Machine-learning estimates for known or invented materials.

ML-r²SCAN run on monoclinic Tl2TeS3 (P21/c), (012) surface finished: surface energy = 0.16 J/m2
ML-r2SCAN+U run on CuZn11Mo12O48 (P1), at 300 K finished: isotopically pure lattice thermal conductivity = 1.49 W/(m K)
an ML model of a dielectric-dependent hybrid + SOC run on BaSnO3/La0.5Bi0.5ScO3 on K0.5Ag0.5TaO3(001) (remark: this method failed a lab check) finished: electron barrier from the first layer into the second = 1.81 eV
ML-r²SCAN run on hexagonal YBO3 (P63/m) finished: formation energy = -3.34 eV/atom
ML-GGA-PBEsol run on cubic Ho6ErGa8 (Fm-3m), (100) surface finished: surface energy = 1.21 J/m2
an ML model of a dielectric-dependent hybrid + SOC run on β-Ga2O3/β-Al1.5In0.5O3 (substrate: β-Al1.5In0.25Ga0.25O3(001)) (remark: this method failed a lab check) finished: hole barrier from the first layer into the second = 0.18 eV
ML-r²SCAN run on amorphous Si63Mo13B13Zr11 oxide (remark: a learned potential made the glass) finished: static dielectric constant = 5.42
ML-r2SCAN+U run on trigonal NiSb2O6 (P-31m), (10-10) surface, from the bulk band edges finished: ionization potential = 7.97 eV
ML-r²SCAN run on orthorhombic KLi2As (Pmmn) finished: static dielectric constant = 10.3
ML-r²SCAN run on trigonal Np2H2SeS (P-3m1) finished: hole mass = 5.0 m_e
ML-HSE06 + SOC run on ZnSe0.0625Te0.9375/GaSb (substrate: ZnSe0.0625Te0.9375(110)) (remark: this method failed a lab check) finished: electron barrier from the first layer into the second = -0.43 eV
an ML model of the study of a defect (r2SCAN, against HSE06's band edges) run on orthorhombic Al2SnO5 (Cmcm), H interstitial defect (remark: further charges may be stable) finished: defect's formation energy in mid-gap, under the growth that favours it = 0.22 eV
ML-HSE06 + SOC run on In0.8125Ga0.1875As/InAs0.8125Sb0.1875 (substrate: GaSb(001)) (remark: this method failed a lab check) finished: electron barrier from the first layer into the second = 0.03 eV
ML-r²SCAN run on orthorhombic Mn3Pt4Zn (Pmmm), (114) surface finished: work function = 4.78 eV
ML-r2SCAN+rVV10 run on bilayer MnSe (remark: this method failed a lab check) finished: work of separation = 0.350 J/m²
ML-GGA-PBEsol run on Al3GaGe12O32 (P4/nmm) finished: formation energy = -1.83 eV/atom
ML-r2SCAN with hybrid band edges run on amorphous Zr0.9Al0.1O1.19N0.51 on Ge (remark: a learned potential made the glass; this method failed a lab check) finished: electron barrier = 1.51 eV
ML-r2SCAN+rVV10 run on amorphous BaO (remark: a learned potential made the glass) finished: density = 5.54 g/cm³
ML-r2SCAN with hybrid band edges run on amorphous Ta0.7Zr0.3O2.35 on GaN (remark: a learned potential made the glass; this method failed a lab check) finished: electron barrier = 1.31 eV
ML-r2SCAN+rVV10 run on anosovite-type Ta3N5(001)/α-GaF3(0001) (remark: this method failed a lab check) finished: work of separation = 1.62 J/m²
ML-DD-RSH-CAM run on orthorhombic ScTaO4 (Pnc2), Cu atom occupying a Sc lattice site (remark: further charges may be stable) finished: transition level above valence band (0/-1) = 2.73 eV
ML-r2SCAN+U and HSE06 run on rhombohedral Mg2MnZrO6 (R3) finished: static dielectric constant = 17.0
ML-HSE06 + SOC run on Al0.0625Ga0.9375N/In0.0625Al0.1875Ga0.75N (substrate: Al0.6875Ga0.3125N(10−10)) (remark: this method failed a lab check) finished: hole barrier from the first layer into the second = -0.01 eV
ML-r²SCAN run on cubic La2Mg11Ga7Rh4 (Im-3) finished: estimated band gap = 0.00 eV
ML-r2SCAN+rVV10 with HSE06 band edges run on 1L-PtTe2/HfN(100) (remark: this method failed a lab check) finished: electron barrier = 0.69 eV
ML-r2SCAN+rVV10 with HSE06 band edges run on Re(0001) on ScN(001) (rock salt structure) finished: electron barrier = -0.24 eV
ML-r²SCAN run on Al3Tl6Ga2 (Im-3m) finished: plasma frequency = 6.14 eV
ML-r²SCAN run on tetragonal Sr3Cu2Sc2O5Te2 (I4/mmm) finished: hole mass = 0.79 m_e
ML-r²SCAN run on orthorhombic Y3NS3 (Pnma) finished: shear modulus = 38.5 GPa
ML-r2SCAN+rVV10 run on R-3m KBiS2(10-14) on F-43m InP(110) (remark: this method failed a lab check) finished: work of separation = 0.59 J/m²
ML-r²SCAN run on monoclinic Sc8Ni3Pd6Pt16 (C2/m) finished: formation energy = -0.92 eV/atom
ML-HSE run on orthorhombic Na2SiO3 (Cmc21), (110) surface, from the bulk band edges finished: ionization potential = 6.01 eV